Predictions of a model fitted to DFT for known or invented materials (not calculations)

ML-HSE06 gives rhombohedral Ba₂NiC₆O₆N₆ (R3̄) a predicted bandgap energy of 5.2 eV.
ML-r²SCAN+U, with HSE06's ε∞ gives monoclinic Sr₃La₃SbAs₂O₁₅ (P2₁/m) a static dielectric constant of 18.